Learned estimates of DFT results for real and hypothetical materials:

[ML-r2SCAN+rVV10 with HSE06 band edges] P-6m2 WN(0001) on P-3m1 Ho2O2Se(01-11) (remark: this method failed a lab check; 4f levels left out): electron barrier = 1.02 eV
[ML-r2SCAN+rVV10 with HSE06 band edges] Hf(101̄1) on BaAgSb(101̄2) (remark: this method failed a lab check): electron barrier = 0.26 eV
[ML-r2SCAN+rVV10 with HSE06 band edges] P6/mmm BaAg5(0001) on Pnnm FeAs2(010) (remark: this method failed a lab check): electron barrier = 0.48 eV
[ML-r2SCAN+rVV10 with HSE06 band edges] In(001) on Si₂N₂O(110) (remark: this method failed a lab check): electron barrier = 4.04 eV
[ML-r2SCAN+rVV10 with HSE06 band edges] LaPd₃(100) on BiF₃(010), coincidence cell 2 (remark: this method failed a lab check): electron barrier = 1.33 eV
[ML-r2SCAN+rVV10 with HSE06 band edges] LaCd(110) on AlPO₄(0001) (remark: this method failed a lab check): electron barrier = 2.21 eV
[ML-r2SCAN+rVV10 with HSE06 band edges] ZrN(100) on TaRuSb(110) (remark: this method failed a lab check): electron barrier = 0.77 eV
[ML-r2SCAN+rVV10 with HSE06 band edges] CoSi₂(110) on BaF₂(111), coincidence cell 2 (remark: this method failed a lab check): electron barrier = 3.08 eV
[ML-r2SCAN+rVV10 with HSE06 band edges] PdAs₂(100) on rhombohedral BaTiO₃(112̄0) (remark: this method failed a lab check): electron barrier = 0.37 eV
[ML-r2SCAN+rVV10 with HSE06 band edges] TiAl₃(112) on LiH(100) (remark: this method failed a lab check): electron barrier = 1.17 eV
[ML-r2SCAN+rVV10 with HSE06 band edges] P4/mmm MnGa(001) on P-4m2 InGaAs2(100) [zincblende (110)] (remark: this method failed a lab check): electron barrier = -0.03 eV
[ML-r2SCAN+rVV10 with HSE06 band edges] Ta(110) on AgCuS(010) (remark: this method failed a lab check): electron barrier = 0.44 eV
[ML-r2SCAN+rVV10 with HSE06 band edges] ZrAl₃(101) on AlSb(110) (remark: this method failed a lab check): electron barrier = 0.90 eV
[ML-r2SCAN+rVV10 with HSE06 band edges] Fm-3m TbAs(100) on P63/mmc WSe2(0001) (remark: this method failed a lab check; 4f levels left out): electron barrier = 0.41 eV
[ML-r2SCAN+rVV10 with HSE06 band edges] P21/m Ir4Si5(001) on C2/m Al2O3(100) (remark: this method failed a lab check): electron barrier = 1.98 eV
[ML-r2SCAN+rVV10 with HSE06 band edges] P-3m1 PtSe2(0001) on Pn-3m Cu2O(110) (remark: this method failed a lab check): electron barrier = 1.26 eV